At the ML-r²SCAN and r²SCAN+rVV10 level, orthorhombic SbSBr (Pnma) shows an electronic permittivity of 7.8.